Formula & Symmetry & Case & Theory & Energy required to interchange two atoms on nearby lattice sites [eV] \\
\hline
Ni₂HfSe₃ & C2/m, monoclinic & Ni–Hf exchange defect, charge: 0 & ML-r²SCAN & 2.0 \\